Surrogate-model predictions

Formula  Method  Remark  Result
film of RuAl(110) (Pm3̄m) on Ti(101̄1) (P6₃/mmc)  ML-r2SCAN+rVV10  -  work of interfacial separation 5 J/m^2
film of ZrB₂(0001) (P6/mmm) on NbAu₂(101̄0) (P6/mmm)  ML-r2SCAN+rVV10  -  work of interfacial separation 6.3 J/m^2
film of LaRu₂(111) (Fd3̄m) on CoSi₂(110) (Fm3̄m)  ML-r2SCAN+rVV10  -  work of interfacial separation 3 J/m^2
film of TiSi(210) (Pnma) on MgAu(100) (Pm3̄m)  ML-r2SCAN+rVV10  -  work of interfacial separation 2.1 J/m^2
film of Nb₃Te(110) (Pm3̄n) on Mg₂Ge(110) (Fm3̄m)  ML-r2SCAN+rVV10  this method failed a lab check: work of separation  work of interfacial separation 2.6 J/m^2
film of BaMoO₃(110) (Pm3̄m) on CuAlSe₂(101) (I4̄2d)  ML-r2SCAN+rVV10  this method failed a lab check: work of separation  work of interfacial separation 0.9 J/m^2
F-43m NdPdBi(110) on P4/nmm BaHI(001)  ML-r2SCAN+rVV10  -  work of interfacial separation 0.5 J/m^2
film of LaPb₃(111) (Pm3̄m) on Hf₂N₂S(0001) (P3̄m1)  ML-r2SCAN+rVV10  this method failed a lab check: work of separation  work of interfacial separation 1.2 J/m^2
film of Al(111) (Fm3̄m) on Zr₅Te₄(110) (I4/m)  ML-r2SCAN+rVV10  -  work of interfacial separation 1.2 J/m^2
film of Mo(110) (Im3̄m) on CoAsS(120) (Pca2₁)  ML-r2SCAN+rVV10  this method failed a lab check: work of separation  work of interfacial separation 2.7 J/m^2
film of Pt₂Si(112) (I4/mmm) on Ta(110) (Im3̄m)  ML-r2SCAN+rVV10  -  work of interfacial separation 4.5 J/m^2
film of Mo(100) (Im3̄m) on TiSb₂(101) (I4/mcm)  ML-r2SCAN+rVV10  -  work of interfacial separation 3.5 J/m^2
Pm-3m MgAu(100) on P4/mmm TiAl(101)  ML-r2SCAN+rVV10  -  work of interfacial separation 2.7 J/m^2
tugarinovite-structured WO₂(100) covered by Ga(010)  ML-r2SCAN+rVV10  this method has passed no lab check, and failed one on pairs that react  work of separation (WoS) 1.5 J/m^2
film of Lu(0001) (P6₃/mmc) on Cu₃Sn(001) (Pmmn)  ML-r2SCAN+rVV10  -  work of interfacial separation 2.9 J/m^2
film of CaAgP(101̄0) (P6̄2m) on Cu₂ZnSiS₄(010) (Pmn2₁)  ML-r2SCAN+rVV10  -  work of interfacial separation 0.9 J/m^2